Neural-network predictions for materials that may not exist.

ML-r²SCAN run on Ni3Pt3Au2 (space group R-3m) finished: Drude plasma frequency = 5.55 eV